Predictions of a model fitted to DFT:

Within ML-r2SCAN, a (100) slab of triclinic Li7GaNb2O10 (P-1, #2) is found to have an ionization energy of 6.0 eV.
A (01-12) slab of rhombohedral AlCoO3 (R-3, #148) was studied in ML-r2SCAN, where its ionization energy equals 5.7 eV.